According to ML-DD-RSH-CAM, a Be monovacancy in Ba3BePtO6 (space group R-3c, No. 167) (remark: further charges may be stable) has a transition level above valence band (0/-1) of 1.6 eV. According to an ML model of the study of a defect (r2SCAN+rVV10, against HSE06's band edges), interstitial H in InSe (space group P63/mmc) (remark: further charges may be stable) has a defect's formation energy in mid-gap, under the growth that favours it of 1.7 eV. According to ML-r2SCAN on a learned potential's paths, Nb migration by the vacancy mechanism in Nb5Co3 (space group I4/mcm) (path: the easiest) has a migration barrier of 0.7 eV. According to ML-r2SCAN+rVV10 with HSE06 band edges, the cubic PbS (100)/orthorhombic Cs2P3 (100) heterojunction has a valence offset (film less substrate) of -0.4 eV. According to ML-r²SCAN, NiRhNbS4 (space group Imma, No. 74) has a plasma frequency of 1.8 eV. At the ML-r2SCAN+U level, C11H9Cl2N3O4 (space group P-1, No. 2) shows an electron effective mass of 8 electron masses. At the ML-r²SCAN level, Ca6AsP2N (space group P-3m1, No. 164) (absolute temperature 300 K) shows an isotopically pure lattice thermal conductivity of 2.1 W/(m K). At the ML-PBEsol+U level, scheelite-type europium(II) tungstate (remark: without LO-TO splitting) shows a highest zone-center phonon of 891 cm⁻¹. At the ML-r2SCAN+rVV10 with HSE06 band edges level, a D8m W5Si3 (110)/tetragonal Ba2HfS4 (110) Schottky contact (remark: this method failed a lab check) shows an electron barrier of -0.4 eV. At the ML-r2SCAN, quasi-harmonic to first order level, AuRh6B4 (space group P6/mmm) shows a mean linear thermal expansion at 300 K by r2SCAN of 8 10⁻⁶/K. At the ML-r²SCAN level, ScGa2Si3 (space group C2/c, No. 15) shows a plasma frequency of 4.4 eV. At the ML-r²SCAN level, TiSi on amorphous HfO2 (remark: a learned potential made the glass; this method failed a lab check) shows an effective work function of 3.7 eV. At the ML-r2SCAN, quasi-harmonic to first order level, Hf2Fe2Ge2C (space group C2/m, No. 12) shows a mean linear thermal expansion at 300 K by r2SCAN of 8 10⁻⁶/K. At the ML model of a dielectric-dependent hybrid with spin–orbit coupling level, NaSbO3/SrHf0.75Sn0.25O3 on KTaO3(001) (remark: this method failed a lab check) shows an electron barrier from the first layer into the second of 3.9 eV. At the ML-r²SCAN level, Co8Si (space group I4/mmm, No. 139) shows an estimated band gap of 0.0 eV. According to ML-HSE, Cu2Ti3Sc2O12 (space group C2, No. 5) has an electronic permittivity of 6.2. According to ML-rev-vdW-DF2, TaNi4Ag (space group F-43m, No. 216) has a formation energy of -0.2 eV per atom. At the ML-r²SCAN level, Rh4Ge3P (space group Pm, No. 6) shows a formation energy of -0.6 eV per atom. According to ML-r²SCAN, the SrMgSbF(102) surface (space group P4/nmm, No. 129) (from the bulk band edges) has an ionization energy of 4.0 eV. According to an ML model of a learned potential, amorphous SiO2-Y2O3-Ta2O5 (molar ratio 63.9:20.4:15.6) has a density of 4.5 g/cm³. According to ML-r²SCAN, Sr3RuO5 (space group P4/mbm) has a plasma frequency of 1.4 eV. According to ML-r²SCAN, amorphous Si0.66La0.3Al0.04O1.07N0.5 (remark: a learned potential made the glass) has an estimated gap with tail states of 3.3 eV. At the ML-r²SCAN level, Rh4Zn3Ga (space group F222, No. 22) shows a formation energy of -0.5 eV per atom. At the ML-r2SCAN+rVV10 level, Ti5Se8 (space group C2/m) shows a shear modulus of 44 GPa. According to ML-r²SCAN, Zn3SeTe2 (space group Cc, No. 9) has a mean lattice thermal conductivity with one isotope of each element at 300 K by the Boltzmann equation in r2SCAN of 11 W/(m K). At the ML-r2SCAN+rVV10 with HSE06 band edges level, PtSe2 monolayer supported on HfSiS (remark: this method failed a lab check) shows an electron barrier of 0.8 eV. At the ML-r²SCAN level, the Ac3Ta3N8(100) surface (space group P21/c, No. 14) shows an ionization energy of 3.8 eV. At the ML model of a dielectric-dependent hybrid with spin–orbit coupling level, Ba0.5Pb0.5TiO3/SrSnO3 on CaTiO3(001) (remark: this method failed a lab check) shows a hole barrier from the first layer into the second of 2.0 eV. According to ML-HSE, the (101) surface of Cs2TeO4 (space group Pnma) (from the bulk band edges) has an ionization energy of 7.2 eV. At the ML-r²SCAN level, BeInON (space group P3m1, No. 156) shows a shear modulus of 69 GPa. At the ML-HSE level, CuSnTe2 (space group P2/m) shows an estimated band gap of 0.0 eV. According to ML-r²SCAN, MgTi3N (space group Cmcm, No. 63) has a bulk modulus of 115 GPa.